Estimated by a model fitted to DFT

Si-I, Ag_Si-Fe_i pair; ML-estimated HSE; binding energy (positive if they attract) (Fermi level at mid-gap) 0.91 eV
β-Ga2O3 in #12, Ag-on-Ga substitution complexed with vanadium at an interstitial site; surrogate HSE; binding energy (positive if they attract) (between neutral defects) 5.93 eV